# Learned estimates of DFT results for real and hypothetical materials

Crystal & Symmetry & Theory & E_ZPE [meV atom⁻¹] \\
\hline
RbBeNbO₄ & P31c, no. 159 & ML-r2SCAN+U & 73 \\
Dy₂Co(SeO₄)₂(TeO₃)₂ & P1̄, no. 2 & ML-r2SCAN+U & 68 \\
LiAgSc2Te4 & I-4 & ML-r2SCAN+rVV10 & 26 \\
ZnAl2SnO5 & P21 & ML-r2SCAN+rVV10 & 74 \\